ML-DFT (r2SCAN) predicts that Y$_2$AgCuO$_4$ in P$\bar{6}$m2, no. 187 has an effective mass of holes of 3.8 m_0.

ML-r2SCAN+rVV10 with HSE06 band edges gives Fm$\bar{3}$m Cu (100)/P4$_2$/mnm MgF$_2$ (110) (remark: this method failed a lab check) an n-type Schottky barrier height of 2.65 eV.

ML-r2SCAN+rVV10 predicts that I4/mcm CoSn2(101) on P63/mmc Ru(0001) (remark: this method failed a lab check) has a W$_{sep}$ of 3.13 J/m^2.

ML-r2SCAN with HSE06's shift gives amorphous Si$_{33.6}$Zr$_{7.4}$O$_{13.6}$N$_{45.5}$ (remark: a learned potential made the glass; this method failed a lab check) an estimated Tauc gap of 3.56 eV.

ML-DFT (r2SCAN) gives MgH2 in R-3c an electronic part of the relative permittivity (ε$_{el}$) of 3.76.

ML-r2SCAN+rVV10 gives the (101) surface of CaNiAs in Pnma a surface energy γ of 0.90 J/m^2.

ML-hybrid DFT (HSE06) gives HfGe$_2$Pd$_9$Se$_3$ in Pc, no. 7 an estimated bandgap of 0.00 eV.

ML-r2SCAN+rVV10 with HSE06 band edges predicts that an Ir (111) coating on YPO$_4$ (100) (zircon structure) has an n-type Schottky barrier height of 4.24 eV.